Formula, Symmetry, Functional, Absorption of a small sphere in water (400 to 700 nm) [μm²/μm³]
PrOs2P2, Fddd, ML-DFT-r2SCAN, 11.1
calcium copper antimonide (CaCuSb2), Cmcm, ML-r²SCAN+rVV10, 18.0
La5Ir6In11 intermetallic, Cmmm, ML-DFT-r2SCAN, 14.7
BaGa2In2 intermetallic, P4/nmm, ML-DFT-r2SCAN, 11.8
ZrTiPdAg intermetallic, P4mm, ML-DFT-r2SCAN, 14.6
GeOSr3, Pm-3m, ML-r²SCAN+rVV10, 12.4
YSc2Co4Sn8Au, P4/mmm, ML-DFT-r2SCAN, 11.8
LaNiGa, C2/m, ML-DFT-r2SCAN, 15.2
Al5Ca2Nb2Ni2Zn2, P4/mmm, ML-DFT-r2SCAN, 15.1
LaY3Fe9Co3 intermetallic, Pcca, ML-DFT-r2SCAN, 14.8
Al4InK3Na3Zn, Cmmm, ML-DFT-r2SCAN, 22.1
Y2PdPtIn4 intermetallic, Amm2, ML-DFT-r2SCAN, 15.9